ML-r2SCAN with HSE06's shift gives amorphous Hf57Mg28Sr15 oxide (remark: a learned potential made the glass; this method failed a lab check) a predicted Tauc gap of 5.54 eV.

ML-r2SCAN+U gives RbBe2InF8 [C2/m] a predicted bandgap of 6.05 eV.

ML-r2SCAN+U predicts that a (211)-oriented CsMnCl3 surface [Pm-3m] (from the bulk band edges) has an ionisation energy of 7.41 eV.

ML-r²SCAN gives LiAl4Ga2Co3Ru2 [Imma] a rigidity modulus of 109 GPa.